ML estimates for real and hypothetical materials (not simulated directly):

Task: estimate the ML-r2SCAN+rVV10 result for 1L GaSe/Ni(100).
Answer: unrelaxed work of separation 1.13 J/m²

Q: What does ML-r2SCAN+rVV10 give for 1L arsenene/PtTe?
A: The unrelaxed work of separation is 0.32 J/m².

Task: estimate the ML-r2SCAN+rVV10 result for 1L BiOCl/WSi<sub>2</sub>(110).
Answer: unrelaxed work of separation 0.50 J/m²

Task: estimate the ML-r2SCAN+rVV10 result for monolayer TiS3 on Cu(110).
Answer: unrelaxed work of separation 1.51 J/m²

Q: What does ML-r2SCAN+rVV10 give for 1L HfS<sub>2</sub>/Zn(0001)?
A: The unrelaxed work of separation is 0.47 J/m².

Task: estimate the ML-r2SCAN+rVV10 result for 1L SnSe<sub>2</sub>/ZrC(100).
Answer: unrelaxed work of separation 0.89 J/m²

Task: estimate the ML-r2SCAN+rVV10 result for 1L PtS<sub>2</sub>/Re(10-10).
Answer: unrelaxed work of separation 4.49 J/m²

Q: What does ML-r2SCAN+rVV10 give for monolayer PtS2 on 1T-TaSe2?
A: The unrelaxed work of separation is 0.29 J/m².

Task: estimate the ML-r2SCAN+rVV10 result for 1L MoSSe (S side down)/TaC(100).
Answer: unrelaxed work of separation 0.82 J/m²

Task: estimate the ML-r2SCAN+rVV10 result for 1L PdS<sub>2</sub>/VN(100).
Answer: unrelaxed work of separation 0.81 J/m²

Task: estimate the ML-r2SCAN+rVV10 result for 1L ZrS<sub>3</sub>/Co(10-10).
Answer: unrelaxed work of separation 3.31 J/m²

Q: What does ML-r2SCAN+rVV10 give for 1L PtS<sub>2</sub>/WSi<sub>2</sub>(110)?
A: The unrelaxed work of separation is 1.43 J/m².

Task: estimate the ML-r2SCAN+rVV10 result for monolayer α-In2Se3 (tetrahedral In down) on Sn(101).
Answer: unrelaxed work of separation 0.28 J/m²

Q: What does ML-r2SCAN+rVV10 give for 1L SnS/Mo(110)?
A: The unrelaxed work of separation is 3.93 J/m².

Task: estimate the ML-r2SCAN+rVV10 result for monolayer Bi2Se3 on Pd(111).
Answer: unrelaxed work of separation 1.56 J/m²

Task: estimate the ML-r2SCAN+rVV10 result for 1L PtSe<sub>2</sub>/PtTe.
Answer: unrelaxed work of separation 0.35 J/m²